According to ML-r2SCAN+rVV10, C17H16B2 (Pc) has a valence-band hole effective mass of 6.7 m₀. At the ML-r2SCAN+rVV10 level, Np2LiK5Ge2Se9 (P-3) shows a valence-band hole effective mass of 6.0 m₀.